Machine-learning estimates, not calculations

formula; theory; remark; W_sep [J m-2]
film of tetragonal Nb3Si2 (111) on orthorhombic FeP2 (001); ML-r2SCAN+rVV10; this method failed a lab check: work of separation; 4.15
SrSnO3 (001)/W (110) interface; ML-r2SCAN+rVV10; this method failed a lab check: a work of adhesion's change between two substrates; 3.22